crystal, symmetry, case, theory, remark, result
Sr5Ge3 on AlGaN2(000-1), -, -, ML-DFT (r2SCAN), -, interface energy 1.25 J/m²
glassy Al-Ba-O (cation ratio Al:Ba = 72:28), -, -, ML-r²SCAN+rVV10, a learned potential made the glass, Young's modulus 80 GPa
ZnSi2O4·2H2O, "Fddd, orthorhombic", -, ML-r²SCAN+rVV10, -, electron effective mass 0.56 m_e
Y5SbP6, "P2_1/m, monoclinic", -, ML-DFT (r2SCAN), -, formation energy -1.55 eV/atom
BP (110)/Ru2Si interface, -, -, ML-DFT (r2SCAN), -, interface energy 1.42 J/m²
RbTl2Sr2Cl7, "I2_12_12_1, orthorhombic", -, ML-r²SCAN+rVV10, -, estimated band gap 4.50 eV
β-In0.25Ga1.75O3/β-AlGaO3 on β-Al0.5In0.5GaO3(010), -, -, an ML model of a dielectric-dependent hybrid with spin–orbit coupling, this method failed a lab check, electron barrier from the first layer into the second 1.17 eV
glassy Ge-Nb-Y-O (cation ratio Ge:Nb:Y = 63:25:12), -, -, ML-r²SCAN+rVV10, a learned potential made the glass, Young's modulus 61 GPa
"glassy Si-Y-Hf-P (20 at.% Y, 12 at.% Hf and 7 at.% P, balance Si)", -, -, ML-DFT (r2SCAN), a learned potential made the glass; the modulus is about 15% above a fully relaxed glass's, Young's modulus 99 GPa
amorphous Ga65B15Zr13Mg7 oxynitride with 73% N, -, -, ML-r²SCAN+rVV10, a learned potential made the glass, Young's modulus 138 GPa
Tl2Ag2GeS4, "P1, triclinic", -, ML-r²SCAN+rVV10, -, bulk modulus 30.8 GPa
ordered Mg0.5Zn0.5Al3O5, "P4mm, tetragonal", -, ML-DFT (r2SCAN), -, bulk modulus 189 GPa
Ta3Rh2Pt3, "Pc, monoclinic", -, ML-DFT (r2SCAN), -, shear modulus 96 GPa
Hf3ZnAl3, "C2/m, monoclinic", -, ML-DFT (r2SCAN), -, estimated band gap 0.00 eV
amorphous Ta36Mg34S30 oxynitride with 40% N, -, -, ML-DFT (r2SCAN), a learned potential made the glass, formation energy -2.01 eV/atom
"junction between KTaO3 and SrSnO3, strained to NdScO3 (001)", -, -, an ML model of a dielectric-dependent hybrid with spin–orbit coupling, this method failed a lab check, hole barrier from the first layer into the second 0.51 eV
Rb2Sr(CO3)2, "R-3m, rhombohedral", (0001) face, ML-DFT (r2SCAN), -, surface energy 0.27 J/m2
"melt-quenched amorphous Fe-Sc-Cr (24 at.% Sc and 19 at.% Cr, balance Fe)", -, -, ML-DFT (r2SCAN), a learned potential made the glass; the modulus is about 15% above a fully relaxed glass's, Young's modulus 92 GPa
Si (001)/YZn3 interface, -, -, ML-DFT (r2SCAN), -, interface energy 0.57 J/m²
SrPtTi6, P4/mmm, "neutral Sr vacancy, Sr-rich", ML-DFT (r2SCAN), -, formation energy 1.81 eV
GaAs0.25Sb0.75/In0.4375Al0.5625As on In0.375Al0.625As(001), -, -, ML-HSE06 with spin–orbit coupling, this method failed a lab check, hole barrier from the first layer into the second 1.03 eV
Rh(111) on PbF2(111) (fluorite structure), -, -, ML-r²SCAN+rVV10 with HSE06 band edges, -, electron barrier 2.69 eV
tetragonal TeO2 (110) covered by tetragonal Ca2ZnN2 (001), -, -, ML-r²SCAN+rVV10 with HSE06 band edges, -, valence offset (film less substrate) 2.15 eV
La2Mn(SO4)2(BiO3)2, P-1, at 300 K, ML-r²SCAN+U, -, isotopically pure lattice thermal conductivity 1.10 W/(m K)